The numbers that follow are not calculations or measurements: all are machine-learned estimates of what the specified method would give. Some random noise has been added.

Surrogate r²SCAN puts the work of separation for a layer of W(110) on a substrate of V-terminated V3Si(001) with N at 1/2 monolayer coverage sandwiched between them (remark: not checked against measurements) at 3.5 J/m2.
When an overlayer of TiN(001) on WC-terminated W2C(110) with 12.5 S atoms per square nanometre at the buried interface (remark: not checked against measurements) is treated with surrogate r²SCAN, the work of separation after relaxation is about 0.7 J/m2.
Estimated relaxed work of separation (cost per unit area of detaching the film, with the impurity on the more favourable face) for the Au(001)/IrO2(100) interface after the addition of 0.50 ML of F (remark: not checked against measurements) (surrogate r²SCAN): 1.1 J/m2.
The predicted relaxed separation work for Fe(110)/Al-terminated LiAlO2(101) with 1/4 ML of H between film and substrate (remark: this method failed a lab check: a work of adhesion's change between two substrates), using surrogate r²SCAN+rVV10, is 1.6 J/m2.
The short answer is that the surrogate r²SCAN+rVV10 relaxed separation energy per unit area for Au(001) on MoO2(010) with C at a coverage of 0.85 ML between them (remark: this method has passed no lab check, and failed one on pairs that react) is about 0.5 J/m2.
The surrogate r²SCAN number for the relaxed separation work of the W(110)/Sc2O3(110) interface after the addition of Cr at 8.8 atoms per nm² (remark: not checked against measurements) is 2.1 J/m2.
Applied to an overlayer of TiN(001) on VB(101) with 11.8 Cl atoms per square nanometre at the buried interface (remark: not checked against measurements), surrogate r²SCAN gives the relaxed work of separation (impurity left on the energetically preferred surface) as 0.8 J/m2.
Surrogate r²SCAN | Al(001) on C54-structured TiSi2(111) with 8.2e14 atoms/cm² of P trapped beneath the film (remark: not checked against measurements) | work of separation (relaxed, with the impurity staying on whichever surface gives the lower energy) | 1.3 J/m2
Applied to a film of Cr(110) on Ta-terminated tungsten carbide-structured TaN(10-12) with 3.9 atoms/nm² of P at the interface (remark: not checked against measurements), surrogate r²SCAN gives the work of adhesion (energy per area to part the interface into relaxed surfaces, leaving the impurity where the energy is lower) as 3.87 J/m2.
